Rh2Si3S3 (R-3), S vacancy / ML-r²SCAN with HSE06 band edges (remark: further charges may be stable) / ε(-/0) − Ev: 1.0 eV
Zn3Mg2SeS4 (I-4m2), Li substitutional on Zn / ML-r²SCAN with HSE06 band edges (remark: further charges may be stable) / ε(-/0) − Ev: 0.7 eV
CaGaO4B (Ccc2), La substitutional on Ga / ML-r²SCAN with HSE06 band edges (remark: further charges may be stable) / ε(-/0) − Ev: 5.8 eV
MgCu2SiSe4 (Pmn21), Ru substitutional on Mg / ML-hybrid DFT (HSE06) (remark: further charges may be stable) / ε(-/0) − Ev: 1.4 eV
VAcO4 (I41/amd), vanadium-on-Ac antisite defect / ML-r²SCAN with HSE06 band edges (remark: further charges may be stable) / ε(-/0) − Ev: 3.6 eV
AuBiPbS3 (R3m), Mn substitutional on S / ML-r²SCAN+rVV10 with HSE06 band edges (remark: further charges may be stable) / ε(-/0) − Ev: 0.9 eV
InOCl (Pmmn), interstitial Cl / ML-hybrid DFT (HSE06) (remark: further charges may be stable) / ε(-/0) − Ev: 2.2 eV
Sr3Ba3Sb2N2 (P63/mmc), Sn substitutional on Sb / ML-hybrid DFT (HSE06) (remark: further charges may be stable) / ε(-/0) − Ev: 0.4 eV
Tc2HgO8 (P-3), N substitutional on O / ML-r²SCAN with HSE06 band edges (remark: further charges may be stable) / ε(-/0) − Ev: 2.2 eV
Rb2CdO2 (Pbcn), Rb vacancy / ML-r²SCAN with HSE06 band edges (remark: further charges may be stable) / ε(-/0) − Ev: 0.9 eV
zinc carbodiimide (I-42d), Al substitutional on Zn / ML-DD-RSH-CAM (remark: further charges may be stable) / ε(-/0) − Ev: 5.2 eV
zirconium trisulphide (P21/m), C substitutional on S / ML-r²SCAN+rVV10 with HSE06 band edges (remark: further charges may be stable) / ε(-/0) − Ev: 1.6 eV
sodium hexafluorotantalate (R-3), O substitutional on F / ML-hybrid DFT (HSE06) (remark: further charges may be stable) / ε(-/0) − Ev: 4.9 eV
C4H4N6S2 (C2/c), Cl substitutional on S / ML-r²SCAN with HSE06 band edges (remark: further charges may be stable) / ε(-/0) − Ev: 2.5 eV
VK3O3Se (P21/m), Si substitutional on vanadium / ML-r²SCAN with HSE06 band edges (remark: further charges may be stable) / ε(-/0) − Ev: 1.1 eV
HfP20Pb2S7 (Pnma), S vacancy / ML-hybrid DFT (HSE06) (remark: further charges may be stable) / ε(-/0) − Ev: 1.7 eV
Ga4KAsS4 (P21), F substitutional on S / ML-hybrid DFT (HSE06) (remark: further charges may be stable) / ε(-/0) − Ev: 1.7 eV
Ga3InS4 (Cmce), Au substitutional on In / ML-hybrid DFT (HSE06) (remark: further charges may be stable) / ε(-/0) − Ev: 1.0 eV
BeGe2P2 (I-4m2), interstitial Be / ML-hybrid DFT (HSE06) (remark: further charges may be stable) / ε(-/0) − Ev: 1.1 eV
SrAs (P-62m), Si substitutional on As / ML-hybrid DFT (HSE06) (remark: further charges may be stable) / ε(-/0) − Ev: 0.6 eV
dolomite-type CaSnB2O6, Li substitutional on Ca / ML-r²SCAN with HSE06 band edges (remark: further charges may be stable) / ε(-/0) − Ev: 1.6 eV
Sc4CaSrO8 (P-3), N substitutional on O / ML-hybrid DFT (HSE06) (remark: further charges may be stable) / ε(-/0) − Ev: 1.9 eV
cadmium silicon diphosphide (P-4m2), B substitutional on Si / ML-hybrid DFT (HSE06) (remark: further charges may be stable) / ε(-/0) − Ev: 0.1 eV
GeSe2O6 (Pa-3), C substitutional on O / ML-r²SCAN with HSE06 band edges (remark: further charges may be stable) / ε(-/0) − Ev: 3.8 eV
SrGe2P2 (P42mc), C substitutional on P / ML-hybrid DFT (HSE06) (remark: further charges may be stable) / ε(-/0) − Ev: 0.1 eV
AgRbS (Pnma), S self-interstitial / ML-r²SCAN+rVV10 with HSE06 band edges (remark: further charges may be stable) / ε(-/0) − Ev: 2.0 eV
CaMgGe (Pnma), Li on Mg's site / ML-DD-RSH-CAM (remark: further charges may be stable) / ε(-/0) − Ev: 0.0 eV
LiGe2N3 (Cmc21), N on Ge's site / ML-r²SCAN with HSE06 band edges (remark: further charges may be stable) / ε(-/0) − Ev: 2.8 eV
In2Y4O9 (P21/c), In vacancy / ML-hybrid DFT (HSE06) (remark: further charges may be stable) / ε(-/0) − Ev: 1.4 eV
ZnLaCsTe3 (Cmcm), Te vacancy / ML-r²SCAN with HSE06 band edges (remark: further charges may be stable) / ε(-/0) − Ev: 1.9 eV
calcium magnesium nitride (P-3m1), C substitutional on N / ML-r²SCAN with HSE06 band edges (remark: further charges may be stable) / ε(-/0) − Ev: 1.4 eV
YAgS2 (P3m1), P substitutional on S / ML-r²SCAN with HSE06 band edges (remark: further charges may be stable) / ε(-/0) − Ev: 0.7 eV